Approximate values from a learned model for real and hypothetical materials (not simulated directly).

According to ML-r2SCAN, a film of AlZr on Al2O3 (remark: a learned potential made the glass) has an unrelaxed W_sep of 2.1 J/m^2.

According to ML-r2SCAN, a film of CoLu on HfO2, interfacial oxygen 7 nm⁻² (remark: a learned potential made the glass) has an unrelaxed W_sep of 3.6 J/m^2.

According to ML-r2SCAN, a film of Ta3Au on ZrO2 (remark: a learned potential made the glass) has an unrelaxed W_sep of 2.9 J/m^2.

According to ML-r2SCAN, a film of crystalline Ir3Cu on ZrO2 (remark: a learned potential made the glass) has an unrelaxed W_sep of 1.4 J/m^2.